These calculated values have been blurred a little, so none is exact

{"compound": "SiC", "space_group": "F-43m", "system": "Ta migration by the interstitial mechanism, 3C, charge +4, unpaired electrons: 1", "method": "approximate DFT-HSE06", "E_m (3D) [eV]": 2.43}
{"compound": "rhombohedral TaLiO₃", "system": "P diffusing interstitially, triply positive", "method": "approximate DFT-r2SCAN", "E_m in the (0 0 1) plane [eV]": 4.52}